# Machine-learning estimates for possibly hypothetical materials (not first-principles results)

With ML-DFT-r2SCAN, we obtain for SrSn4(PO4)6 in R-3 (remark: without LO-TO splitting) a highest zone-center phonon frequency of 1231 cm-1.